All results below come from a machine-learned surrogate that estimates what the named method would give; none is a calculation or measurement. Some random noise has been added.

Estimated total binding energy (energy released on assembling the neutral cluster from isolated neutral defects) for a vacancy decorated with one Te and two Se on adjacent substitutional sites in diamond-cubic Ge (Fd-3m) (ML-HSE06): 6.6 eV.
With the ML-HSE06 functional, the pair binding energy for neutral pair from neutral constituents (> 0 is attractive) for As on Ge's site next to Ca on Si's site in zinc-blende SiGe (F-43m, an ordered alloy) works out to 2.15 eV.
For Bi on a host lattice site at the interface of Si (001) with an overlayer of TiPt3 (remark: an idealized interface), ML-r2SCAN gives the interfacial segregation energy (energy at the preferred interface site, taking the semiconductor interior as zero) as -0.7 eV.
The predicted segregation energy (energy change on moving the dopant from inside the semiconductor to its most stable interface site) for As occupying one Si site at the junction of V3Ge and Si (110) (remark: an idealized interface), using ML-r2SCAN, is -0.5 eV.
For reference, the ML-HSE06 Eb (neutral defects, > 0 is attractive) for H on O's site next to interstitial S in tetragonal SrTiO3 (I4/mcm) is 3.0 eV.
The short answer is that the ML-HSE06 binding energy (positive if they attract) (between neutral defects) for a bismuth substitutional next to interstitial hydrogen in diamond-cubic Ge is 0.3 eV.
With the ML-r2SCAN functional, the relaxed adhesion energy (work per area to split the interface, minimized over which surface keeps the impurity) for AgMg (110) deposited over Mg impurities at 8.1e14 cm⁻² on ZrO2 (111) (baddeleyite structure) (remark: not checked against measurements) works out to 1.0 J m⁻².
The value we adopt for the ML-r2SCAN relaxed separation energy per unit area of the Mo (110)/ZrO2 (001) (tetragonal zirconia structure) stack with 0.54 ML of S between the layers (remark: not checked against measurements) is 0.03 J m⁻².
Applied to Ru at an interstitial site at the Si (110) face beneath a layer of CoSi (remark: an idealized interface), ML-r2SCAN gives the segregation energy per atom (most stable interface position minus a position inside the semiconductor) as about -3.00 eV.
The value we adopt for the ML-HSE06 E_bind (neutral pair from neutral constituents, energy cost of separating the pair) of a W–Be defect pair (W_Ge–Be_Si) in zinc-blende Si₀.₅Ge₀.₅ (#216, chemically ordered alloy) is 0.53 eV.
Note that the ML-r2SCAN relaxed work of separation (impurity left on the energetically preferred surface) for PdCoO2 (01-12) (delafossite structure) covered first with C at 1/4 monolayer coverage and then with Co (0001) (remark: not checked against measurements) is 2.2 J m⁻².
